Neural-network predictions for materials that may not exist (not calculations).

[ML-r²SCAN+rVV10] film of Au(001) on C49-structured ZrSi2(001): spacing = 1.71 Å
[ML-DFT (r2SCAN)] Ga3Ti4Co2C3 (space group C2/c, #15): states at Fermi level = 0.304 per eV per atom